# Learned estimates of DFT results for real and hypothetical materials (not first-principles results)

- Rb6TaMoSe8 (rubidium tantalum molybdenum selenide) (P-42m, no. 111): ML-r2SCAN estimated band gap 0.30 eV